ML-r²SCAN gives Ac2TiO5 (Pna21) an effective mass of a hole (m*_h) of 4 m_e.

ML-r²SCAN predicts that RbAsO(OH)₄ (P-1, no. 2) has an effective mass of a hole (m*_h) of 23 m_e.

ML-r²SCAN predicts that Sr₂Ca₃Sc₂Ta₆O₂₃ (P-1, no. 2) has an effective mass of a hole (m*_h) of 5 m_e.

ML-r²SCAN gives HgTiWO₆ (P-31c, no. 163) an effective mass of a hole (m*_h) of 1.2 m_e.

ML-r2SCAN+rVV10 predicts that Sc₃InSe₆ (P-6m2, no. 187) has an effective mass of a hole (m*_h) of 0.7 m_e.

ML-r²SCAN gives BiAlV2O8 (P-3m1) an effective mass of a hole (m*_h) of 1.9 m_e.

ML-r2SCAN+rVV10 predicts that ordered Li₂Te₀.₇₅S₀.₂₅ (I4/mmm, no. 139) has an effective mass of a hole (m*_h) of 0.9 m_e.

ML-r2SCAN+rVV10 gives C₁₈H₁₆Fe₂Pt₂ (P-1, no. 2) an effective mass of a hole (m*_h) of 13 m_e.

ML-r2SCAN+rVV10 predicts that Ce₇ScI₁₄Cl₄₇ (I-4, no. 82) has an effective mass of a hole (m*_h) of 12 m_e.

ML-r2SCAN+rVV10, averaged at 300 K gives ordered Sn₀.₅Ge₀.₅Se₂ (P4₁22, no. 91) an avg. m_h* of 0.9 m_e.

ML-r²SCAN predicts that Rb₂Co₂PdS₄ (C2/m, no. 12) has an effective mass of a hole (m*_h) of 4 m_e.

ML-r²SCAN gives Cs₃Rb₈CuAs₄O₁₆ (P6₃mc, no. 186) an effective mass of a hole (m*_h) of 35 m_e.